Machine-learning estimates, not calculations

| formula | case | theory | result |
|---|---|---|---|
| h-BN | complex of a Cd_B substitution and Li at a B site | surrogate HSE06 | binding energy (positive if they attract) (Cd_B(-1) + Li_B(0) → Cd_B–Li_B(-1)) 1.74 eV |
| wurtzite AlN | P at a site normally held by N and K on the Al sublattice side by side | estimated HSE06 | energy gain upon K_Al(-2) + P_N(0) → K_Al–P_N(-2) -0.07 eV |